a film of CuAl(11-2) on NbFeSb(110) was studied in ML-r2SCAN+rVV10 with HSE06 band edges (remark: this method failed a lab check), where its φBn equals 0.47 eV.
Within ML-HSE06, the (100) surface of Ag3O(NO2) (space group I4cm) (from the bulk band edges) is found to have a VBM depth below vacuum of 5.76 eV.
AgNiF3 (space group R-3c, rhombohedral) was studied in ML-r2SCAN+U, where its CBM effective mass equals 0.48 m_0.
The (110) surface of Ca3CTe (space group Pm-3m) was studied in ML-r²SCAN, where its work function φ equals 2.11 eV.